Surrogate-model predictions for materials that may not exist (not simulated directly).

According to ML-r2SCAN+rVV10, Zn₂CdTeSe₂ (I4̄m2, tetragonal) has a formation energy of -0.7 eV per atom.